Output of a DFT surrogate for real and hypothetical materials (not calculations)

We ran ML-r2SCAN+U+rVV10 on Cs2MgNpCl6 (P-3m1) and found that its heat of formation is -2.28 eV per atom.